Estimates for ideal, clean interfaces

According to surrogate r2SCAN+rVV10, tetragonal TaO₂(100) with a tetragonal Ta₂Si(112) overlayer has a work of separation of 3.07 J/m².
According to surrogate r2SCAN+rVV10, orthorhombic PtGe(101) with a cubic CoAl(100) overlayer has a work of separation of 4.25 J/m².
According to surrogate r2SCAN+rVV10, AlB2-type YSi₂(101̄1) with a NaTl-type LiGa(111) overlayer has a work of separation of 1.17 J/m².
According to surrogate r2SCAN+rVV10, Cmcm YGe3(010) on P-3m1 Sm2O2S(0001) (remark: this method failed a lab check: work of separation) has a work of separation of 1.56 J/m².
At the surrogate r2SCAN+rVV10 level, orthorhombic Na₂PtO₂(011) with a rhombohedral Ti₅Al₂C₃(0001) overlayer (remark: this method failed a lab check: work of separation) shows a work of separation of 1.92 J/m².
At the surrogate r2SCAN+rVV10 level, tetragonal AgTcO₄(101) with a hexagonal ZrNi₃(101̄0) overlayer (remark: this method failed a lab check: work of separation) shows a work of separation of 2.68 J/m².
According to surrogate r2SCAN+rVV10, orthorhombic Ru₅Si₃(110) with a hexagonal WC(101̄1) overlayer has a work of separation of 5.02 J/m².
At the surrogate r2SCAN+rVV10 level, orthorhombic Si₂N₂O(110) with a CsCl-type NdZn(110) overlayer (remark: this method failed a lab check: work of separation) shows a work of separation of 2.25 J/m².
At the surrogate r2SCAN+rVV10 level, α-B₆O(011̄2) with a tetragonal TiSb₂(110) overlayer (remark: this method failed a lab check: work of separation) shows a work of separation of 2.71 J/m².
According to surrogate r2SCAN+rVV10, perovskite KMgH₃(110) with a rhombohedral InF₃(011̄2) overlayer has a work of separation of 1.8 J/m².
According to surrogate r2SCAN+rVV10, tetragonal ZrO₂(001) with a bcc K(110) overlayer (remark: this method failed a lab check: work of separation) has a work of separation of 0.69 J/m².
At the surrogate r2SCAN+rVV10 level, rock-salt PaAs(100) with a fcc Pt(110) overlayer shows a work of separation of 4.58 J/m².